Surrogate-model predictions

Q: What does estimated HSE give for a nitrogen self-interstitial next to an yttrium atom occupying a gallium lattice site (Nᵢ–Y_Ga) in α-GaN?
A: The binding energy E_b (Fermi level at the valence band maximum, energy released on pairing) is 0.23 eV.

Q: What does ML-estimated HSE give for lithium at an interstitial site next to a silicon atom occupying an oxygen lattice site (Liᵢ–Si_O) in monoclinic HfO₂ (space group P2₁/c)?
A: The binding energy E_b ((Si_O–Liᵢ)••••• formed from Si_O•••• + Liᵢ•, energy released on pairing) is -0.33 eV.

Q: What does estimated HSE give for Y on Si's site next to a vacancy of N in β-Si3N4 (space group P63/m)?
A: The binding energy E_b ((Y_Si–V_N)× formed from Y_Si′ + V_N•, energy released on pairing) is 2.72 eV.

Task: estimate the ML-estimated HSE result for a scandium atom occupying an aluminum lattice site next to a beryllium atom occupying an aluminum lattice site (Sc_Al–Be_Al) in wurtzite AlN.
Answer: binding energy E_b ((Be_Al–Sc_Al)′ formed from Be_Al′ + Sc_Al×, energy released on pairing) 0.1 eV

Task: estimate the surrogate HSE result for oxygen at an interstitial site next to a tin atom occupying a gallium lattice site (Oᵢ–Sn_Ga) in CuAu-I ordered In₀.₅Ga₀.₅As (space group P4̄m2) (chemically ordered alloy).
Answer: binding energy E_b (neutral pair from neutral constituents, energy released on pairing) -0.01 eV

Q: What does ML-HSE give for Al on C's site next to interstitial Cu in 4H-SiC (space group P63mc)?
A: The binding energy E_b ((Al_C–Cuᵢ)•• formed from Al_C• + Cuᵢ•, energy released on pairing) is 0.37 eV.

Task: estimate the ML-HSE result for Fe on Al's site next to P on Al's site in α-Al2O3 (space group R-3c).
Answer: binding energy E_b ((Fe_Al–P_Al)′′′ formed from Fe_Al′ + P_Al′′, energy released on pairing) 0.24 eV

Task: estimate the estimated HSE result for a substitutional palladium dopant next to a substitutional carbon dopant (Pd_Si–C_Si) in diamond cubic Si (space group Fd3̄m).
Answer: binding energy E_b ((C_Si–Pd_Si)× formed from C_Si× + Pd_Si×, energy released on pairing) 0.62 eV

Task: estimate the estimated HSE result for a tellurium atom occupying a phosphorus lattice site next to a nitrogen atom occupying a phosphorus lattice site (Te_P–N_P) in zincblende InP (space group F4̄3m).
Answer: binding energy E_b (Fermi level in the middle of the gap, energy released on pairing) 0.11 eV

Task: estimate the surrogate HSE result for Hf on Si's site next to Nb on Si's site in alpha-quartz SiO2 (space group P3221).
Answer: binding energy E_b (Fermi level in the middle of the gap, energy released on pairing) 0.13 eV

Task: estimate the ML-HSE result for beryllium at an interstitial site next to a rhenium atom occupying an indium lattice site (Beᵢ–Re_In) in c-In₂O₃.
Answer: binding energy E_b ((Re_In–Beᵢ)••••• formed from Re_In••• + Beᵢ••, energy released on pairing) -1.93 eV

Q: What does ML-estimated HSE give for Mg on In's site next to Sn on In's site in InGaZnO4 (space group P2/m) (an ordered alloy)?
A: The binding energy E_b (neutral pair from neutral constituents, energy released on pairing) is 2.86 eV.

Q: What does surrogate HSE give for an oxygen self-interstitial next to a gallium self-interstitial (Oᵢ–Gaᵢ) in beta-Ga₂O₃ (space group C2/m)?
A: The binding energy E_b (neutral pair from neutral constituents, energy released on pairing) is 4.15 eV.

Task: estimate the estimated HSE result for Si on B's site next to Ti on B's site in BN (space group F-43m).
Answer: binding energy E_b ((Si_B–Ti_B)′ formed from Si_B× + Ti_B′, energy released on pairing) 1.41 eV

Task: estimate the ML-predicted HSE result for a substitutional antimony dopant next to a substitutional beryllium dopant (Sb_Ge–Be_Ge) in α-Ge.
Answer: binding energy E_b (neutral pair from neutral constituents, energy released on pairing) 1.51 eV

Task: estimate the ML-HSE result for a zirconium atom occupying a germanium lattice site next to a gallium atom occupying a germanium lattice site (Zr_Ge–Ga_Ge) in rutile GeO₂ (space group P4₂/mnm).
Answer: binding energy E_b ((Ga_Ge–Zr_Ge)′ formed from Ga_Ge′ + Zr_Ge×, energy released on pairing) 0.04 eV

Q: What does ML-HSE give for copper at an interstitial site next to an aluminum atom occupying a lanthanum lattice site (Cuᵢ–Al_La) in A-La₂O₃?
A: The binding energy E_b ((Al_La–Cuᵢ)•• formed from Al_La× + Cuᵢ••, energy released on pairing) is 0.81 eV.